Properties predicted by machine learning for possibly hypothetical materials.

amorphous Zr30Se37Te33 / ML-r2SCAN+rVV10 (remark: a learned potential made the glass) / formation energy -0.83 eV/atom
amorphous Ag66La25Zn9 oxide / ML-r2SCAN+rVV10 (remark: a learned potential made the glass) / formation energy -1.57 eV/atom
Zr<sub>37.2</sub>O<sub>39.6</sub>N<sub>23.2</sub> glass / ML-r2SCAN+rVV10 (remark: a learned potential made the glass) / formation energy -2.87 eV/atom
niobium-aluminum-hydrogen glass (72 at.% Nb, 4 at.% Al and 24 at.% H, density 1.831 g/cm³) / ML-r2SCAN+rVV10 (remark: a learned potential made the glass) / formation energy 0.03 eV/atom